Output of a DFT surrogate for known or invented materials

When an AlPt/Al₂O₃ stack is calculated with ML-DFT-r2SCAN (remark: a learned potential made the glass; this method failed a lab check), the effective gate work function φm,eff is 4.29 eV.